Surrogate-model predictions

We ran ML-predicted DFT-HSE06 on interstitial Cu next to interstitial Mn in monoclinic HfO2 [P21/c] (remark: shallow levels aren't counted) and found that its trap level E_t − E_v (5+/6+) is 1.17 eV. When the Hf-S pair (Hf_Ge–S_O) in quartz-type germanium dioxide is calculated with estimated DFT-HSE06, the pair binding energy (Hf_Ge• + S_O•• → (Hf_Ge–S_O)•••, > 0 is attractive) is 1.15 eV. When Fe diffusing interstitially in rhombohedral yttrium oxyfluoride (+2 charge state) is calculated with ML-predicted DFT-HSE06, the migration barrier is 2.22 eV. When the Be-Mn pair (Be_B–Mn_i) in hexagonal boron nitride is calculated with surrogate DFT-HSE06, the pair binding energy (E_F at the VBM, > 0 is attractive) is 2.42 eV. When Ta on Si's site next to Y on Si's site in Si2N2O [Cmc21] is calculated with estimated DFT-HSE06 (remark: shallow levels aren't counted), the trap level E_t − E_v (1-/0) is 4.94 eV. When interstitial Fe next to interstitial N in ceria (CeO2) [Fm-3m] is calculated with ML-estimated DFT-HSE06, the pair binding energy (Fe_i•• + N_i′ → (Fe_i–N_i)•, > 0 is attractive) is 1.33 eV. When the Hf-Se pair (Hf_Ga–Se_As) in GaAs (gallium arsenide) is calculated with ML-DFT-HSE06, the pair binding energy (Hf_Ga• + Se_As• → (Hf_Ga–Se_As)••, > 0 is attractive) is -0.35 eV. When the Be-Li pair (Be_i–Li_i) in m-zirconia is calculated with surrogate DFT-HSE06, the pair binding energy (Be_i•• + Li_i• → (Be_i–Li_i)•••, > 0 is attractive) is -0.17 eV. When W diffusing interstitially in GaN (gallium nitride) (neutral) is calculated with ML-predicted DFT-r2SCAN, the migration barrier is 1.71 eV. When the Co-Cr pair (Co_i–Cr_i) in Si (silicon) is calculated with ML-predicted DFT-HSE06 (remark: shallow levels aren't counted), the trap level E_t − E_v (1+/2+) is 0.43 eV. When the Fe-H pair (Fe_i–H_i) in GaSb (gallium antimonide) is calculated with ML-estimated DFT-HSE06 (remark: shallow levels aren't counted), the trap level E_t − E_v (1-/0) is 0.63 eV. We ran ML-DFT-r2SCAN on the N–vacancy pair moving on the C sublattice in 4H-silicon carbide (+1 charge state) and found that its migration barrier is 4.06 eV. When Sb migration by the interstitial mechanism in AlAs [F-43m] (zinc-blende, charge +1) is calculated with surrogate DFT-HSE06, the migration barrier is 1 eV. We ran ML-predicted DFT-HSE06 on the La-N pair (La_In–N_i) in InP (indium phosphide) and found that its pair binding energy (La_In× + N_i• → (La_In–N_i)•, > 0 is attractive) is 0.37 eV. We ran surrogate DFT-HSE06 on Br on N's site next to Mn on Al's site in wurtzite AlN [P63mc] (remark: shallow levels aren't counted) and found that its trap level E_t − E_v (2+/3+) is 0.07 eV. We ran surrogate DFT-HSE06 on Cd on Ge's site next to Mg on Ge's site in diamond-cubic Ge [Fd-3m] (remark: shallow levels aren't counted) and found that its trap level E_t − E_v (2-/1-) is 0.19 eV. When Ca on Si's site next to interstitial F in alpha-quartz SiO2 [P3221] is calculated with ML-DFT-HSE06, the pair binding energy (Ca_Si′′ + F_i′ → (Ca_Si–F_i)′′′, > 0 is attractive) is -0.82 eV. When the Zr-Cr pair (Zr_Si–Cr_i) in beta-silicon nitride is calculated with ML-predicted DFT-HSE06 (remark: shallow levels aren't counted), the trap level E_t − E_v (2-/1-) is 5.09 eV. We ran ML-predicted DFT-HSE06 on the Li-Fe pair (Li_Ga–Fe_i) in monoclinic InGaZnO4 (IGZO) [P2/m] (alloy with ordered site occupancy) and found that its pair binding energy (neutral pair from neutral constituents, > 0 is attractive) is 5.26 eV. We ran estimated DFT-HSE06 on the Sn-Cu pair (Sn_Al–Cu_i) in α-alumina [R-3c] and found that its pair binding energy (Sn_Al• + Cu_i••• → (Sn_Al–Cu_i)••••, > 0 is attractive) is -1.39 eV. When the Ga-Ge pair (Ga_Zr–Ge_Hf) in monoclinic ordered Hf0.5Zr0.5O2 [Pc] (alloy with ordered site occupancy) is calculated with surrogate DFT-HSE06, the pair binding energy (Ga_Zr× + Ge_Hf• → (Ga_Zr–Ge_Hf)•, > 0 is attractive) is 0.44 eV. We ran estimated DFT-HSE06 on the Mg-Mn pair (Mg_Ga–Mn_i) in GaP (gallium phosphide) and found that its pair binding energy (Mg_Ga′ + Mn_i× → (Mg_Ga–Mn_i)′, > 0 is attractive) is 0.23 eV. We ran estimated DFT-HSE06 on S on O's site next to Si on Al's site in rhombohedral LaAlO3 [R-3c] and found that its pair binding energy (neutral pair from neutral constituents, > 0 is attractive) is 0.17 eV. When the As-F pair (As_Hf–F_O) in zircon-type hafnium silicate is calculated with ML-estimated DFT-HSE06, the pair binding energy (E_F at the VBM, > 0 is attractive) is 0.06 eV.